1. Si₀.₇Zr₀.₂B₀.₁Ox glass: ML-r2SCAN+rVV10 (remark: a learned potential made the glass) ΔE_form -3.04 eV per atom
2. Ba2OSe [P3m1]: ML-r2SCAN and r2SCAN+rVV10 static εr 14.2
3. Re in Pd at 400 K: ML-r2SCAN ΔG_seg (bulk → GB) -0.19 eV
4. Im-3m Li(100) on P63/mmc NbSe2(0001): ML-r2SCAN+rVV10 (remark: this method failed a lab check) separation work 2.02 J/m2
5. HfMnC₂ [P4/nmm]: ML-r2SCAN, quasi-harmonic to first order average linear CTE at room temperature (r2SCAN) 6.4 10⁻⁶/K
6. ErMgHg₂ [Fm3̄m]: ML-r2SCAN room-temperature resistivity 11.4 micro-ohm cm
7. Ho₆Mn₅Co₁₉ [R3̄m]: ML-r2SCAN modulus of rigidity (G) 48.7 GPa
8. ZrSi/Ge (100): ML-r2SCAN with HSE06 band edges (remark: this method failed a lab check) Ec − EF at the interface 0.48 eV
9. BaSr₂TiO₅ [P3̄]: ML-r2SCAN B0 97 GPa
10. 2L-NbReTe₄: ML-r2SCAN+rVV10 (remark: this method failed a lab check) interfacial work of separation 0.347 J/m2
11. HgGa₂Se₄ (mercury gallium selenide) [I4̄]: ML-r2SCAN ε∞ (r2SCAN) 7.53
12. Ga₂TeS₄ [I4/m], F-on-S substitution, optimal growth conditions for forming the defect: ML-r2SCAN+rVV10 with HSE06 band edges (remark: further charges may be stable) formation energy (EF = Eg/2) 1.52 eV
13. Zn₀.₇₃W₀.₂₇Ox glass: ML-r2SCAN (remark: a learned potential made the glass) low-frequency dielectric constant 12.9
14. NaSbO₃ (sodium antimonate) [Pm3̄m]: ML-r2SCAN ε∞ (r2SCAN) 3.93
15. SrTiO₃ (110) on a SrI₂ (100) (Pnma) substrate: ML-r2SCAN+rVV10 with HSE06 band edges valence-band offset (SrTiO₃ minus SrI₂) -1.03 eV
16. CoAl₅ [I4/mcm]: ML-r2SCAN estimated band gap Eg 0.00 eV
17. C14H8N2Se6U [P-1]: ML-HSE06 estimated band gap Eg 2.02 eV
18. ordered W₀.₇₅Mo₀.₂₅Se₂ [P6̄m2], tungsten–molybdenum anti-site defect pair, charge: 0: ML-r2SCAN+rVV10 close anti-site pair energy -0.01 eV
19. CoIn₂Te₄ [C2/m]: ML-r2SCAN+rVV10 E_form -0.26 eV per atom
20. Ca₃PbS₄ [Pm3̄m], neutral Ca monovacancy, Ca-rich conditions: ML-r2SCAN energy of formation 5.87 eV
21. Al₂GeTe [I4̄2d], Te antisite on the Al site: ML-DD-RSH-CAM (remark: further charges may be stable) (+/0) charge transition level above the VBM 0.33 eV
22. amorphous SiO2/HfO2 with an oxide layer of 75% La and 25% Al: ML-r2SCAN (remark: a learned potential made the glass; this method failed a lab check; the HfO2 is largely crystalline) ΔVT -0.507 V
23. Ba2SrAl2Ni3P [Fm-3m]: ML-r2SCAN B0 49.2 GPa
24. ordered In₀.₈₇₅Al₀.₁₂₅As [F4̄3m]: ML-r2SCAN+rVV10 average linear thermal expansion coefficient at room temperature 5.0 10⁻⁶/K
25. FePS4 [C2/m], F on S's site: ML-r2SCAN with HSE06 band edges (remark: further charges may be stable) (+/0) charge transition level above the VBM 0.99 eV
26. Mo₇IrO₁₆ [Immm], O vacancy (V_{O}) diffusion, path: the easiest: ML-r2SCAN on a learned potential's paths Em 1.55 eV
27. C₂₂H₄₀N₁₄S₄ (100) [P1̄]: ML-r2SCAN+rVV10 ionization potential 5.22 eV
28. amorphous Si52Al29Y19 oxynitride with 34% N: ML-r2SCAN+rVV10 (remark: a learned potential made the glass) ΔE_form -2.52 eV per atom
29. Co₂Si/InAlAs₂ (110): ML-r2SCAN with HSE06 band edges (remark: this method failed a lab check) Ec − EF at the interface 0.39 eV
30. TiTe₂ (0001) on PdS₂ (001): ML-r2SCAN+rVV10 (remark: this method failed a lab check) separation work 0.35 J/m2
31. Si₇As₅ [P2/m]: ML-r2SCAN electron band mass 0.48 m_0
32. Ta₂Nb₃Ga₂ [C2/m]: ML-r2SCAN unscreened plasma frequency 3.79 eV